Rough figures, taken from calculations and perturbed at random.

For reference, the approximate HSE06 hybrid DFT binding energy (positive if they attract) (Fermi level at the valence band's top) for the vacancy-P pair (V_Te–P_Te) in zinc telluride (ZnTe) (remark: P_Te–v_Te can rearrange into a lower defect; v_Te can rearrange into a lower defect) is about 1.0 eV.
If you need the segregation energy (from the interior of Al0.5Ga0.5As) for interfacial Si occupying Al or Ga lattice sites in the Al0.5Ga0.5As/GaAs(001) heterostructure (2D concentration of 1.56×10¹⁴ atoms per cm²), approximate r2SCAN meta-GGA gives about 0.02 eV.
The short answer is that the approximate r2SCAN (Ansatz, on VASP's structure) shift of the electron barrier for B for Si in plane 1 (site 3, with 4 Ti and 2 Si as neighbours) at a contact of amorphous Ti0.50Si0.50 on Si, sample 7 is about 0.2 eV.
According to approximate r2SCAN+rVV10 with HSE06 band edges, the electron barrier for an Al(110) [Fm-3m]/BaB2Se6(001) [Cmce] stack (remark: this method failed a lab check: a barrier's change between two metals on one substrate) equals 0.94 eV.
Going by approximate r2SCAN+rVV10 with HSE06 band edges, the electron barrier from the lower sheet into the upper for PtSeS on PdS2 should be about -0.37 eV.
For the F-Al pair (F_O–Al_Hf) in polar orthorhombic hafnia (Pca21, No. 29), approximate HSE06 hybrid DFT gives the transition level below conduction band (0/-2) as about 0.6 eV.
If approximate r2SCAN (VASP, relaxed) is used for Ga substituting for Si in plane 2 (site 1, 4 Si neighbors) at the a-Ti0.50Si0.50/Si interface, sample 23, the resulting segregation energy from the bulk is -0.5 eV.
For the Ti-Si pair (Ti_Al–Si_Al) in aluminum nitride (AlN), we find the approximate r2SCAN meta-GGA lowest energy found relative to the nearest pair (charge +2, 4.37 Å apart) to be -0.41 eV.
Using approximate HSE06 hybrid DFT, we find that the binding energy (positive if they attract) (between neutral defects) for the H-O pair (H_i–O_N) in h-boron nitride is about 5.2 eV.
This section concerns the Si0.5Ge0.5/Si(111) heterostructure with an interfacial Ge or Si atom replaced by Tl (2D concentration of 0.65×10¹⁴ atoms per cm²) (remark: the alloy is an ordered stand-in), whose segregation energy (from the interior of Si0.5Ge0.5) in approximate r2SCAN meta-GGA is 0.06 eV.
Our approximate HSE06 hybrid DFT estimate of the binding energy (positive if they attract) (between neutral defects) for the Na-Mg pair (Na_Zn–Mg_Zn) in zinc oxide (ZnO) (remark: a level of Mg_Zn–Na_Zn(0) may be missing; a level of Na_Zn may be missing) is about 0.0 eV.
Checked the approximate r2SCAN meta-GGA partition energy (inside Ge less inside Si0.25Ge0.75) for gallium replacing germanium or silicon at the interface between the Ge layer and the Si0.25Ge0.75(001) substrate (2D concentration of 1.59×10¹⁴ atoms per cm²) (remark: the alloy is an ordered stand-in) and got about -0.07 eV.
